Learned estimates of DFT results for real and hypothetical materials (not calculations):

compound; space group; theory; resistivity–mean free path product along the best axis [×10⁻¹⁶ Ω m²]
GdIn2S6; C2/m, no. 12; ML-r2SCAN+rVV10; 28.6
CuMo10; C2/m; ML-r²SCAN; 10.2
Zr4Pd3Ga; P4/mmm; ML-r²SCAN; 10.0
Bi14Fe7In7CrSb49; I4/mmm, no. 139; ML-r²SCAN; 31.0